We used a machine-learned model to estimate what the named method would give for every value below; these are not calculations or measurements. Some random noise has been added.

The ML-estimated r2SCAN meta-GGA functional places the relaxed separation energy per unit area for Na(110) in contact with polar orthorhombic hafnia-structured ZrO2(210) across an interface containing fluorine impurities at 6.9e14 cm⁻² (remark: not checked against measurements) at 1.5 J/m2.
Result for an overlayer of CuAu(101) on WSi2(101) with 0.69 ML of zirconium at the buried interface (remark: not checked against measurements), ML-estimated r2SCAN meta-GGA level, relaxed work of separation: 3.11 J/m2.
For an interface holding nitrogen at an areal density of 5.1 nm^-2 between Ag(001) and Ta-terminated Ta2AlC(0001) (remark: not checked against measurements), the work of separation expected from ML-estimated r2SCAN meta-GGA is 1.6 J/m2.
Based on ML-estimated HSE06 hybrid DFT, the pair binding energy (energy of the isolated neutral defects minus that of the neutral pair) for the Fe_W substitutional defect in the first coordination shell of an extra boron atom on the monolayer in 1L WS2 is estimated at 3.8 eV.
For TiN(001) on Zr-terminated ZrB2(0001) with 2.9e14 boron atoms per square centimetre where the two meet (remark: not checked against measurements), the interfacial work of separation (both surfaces relaxed, impurity retained by the one that binds it more strongly) expected from ML-estimated r2SCAN meta-GGA is 2.5 J/m2.
What does ML-estimated HSE06 hybrid DFT give for the binding energy for neutral defects (energy released on pairing) of the Fe–Mg complex (Fe_Si–Mg_Ge) in zinc blende Si0.5Ge0.5 (modeled as an ordered alloy)? 1.3 eV.
Within ML-estimated r2SCAN meta-GGA, the segregation energy for RhIn on Si(100) with interstitial lithium at the interface (remark: an idealized interface) comes to -1.03 eV.
According to ML-estimated r2SCAN meta-GGA, the energy of segregation (dopant at the optimal interface site minus dopant in the semiconductor) for an extra tungsten atom between lattice sites at the buried interface of AuCu-covered Si(100) (remark: an idealized interface) equals -1.33 eV.
In this work, the energy of segregation (dopant at the optimal interface site minus dopant in the semiconductor) for the phosphorus-on-Si substitution at the plane of contact between Cr (bcc) and Si(100) (remark: an idealized interface) at the ML-estimated r2SCAN meta-GGA level is about -0.59 eV.
Property: segregation energy; system: an interstitial palladium atom at the interface of Ge(100) with an overlayer of YPt3 (remark: an idealized interface); ML-estimated r2SCAN meta-GGA value: -1.2 eV.
The ML-estimated r2SCAN meta-GGA result for the dopant segregation energy of one tantalum atom in an interstitial position placed at the Y-on-Si(111) interface (remark: an idealized interface) is -1.13 eV.
For the Co_i defect at the junction of a-SiO1.22N0.52 and SiGe(100) (remark: an idealized interface; a learned potential made the glass), the bulk-to-interface segregation energy expected from ML-estimated r2SCAN meta-GGA is 0.06 eV.
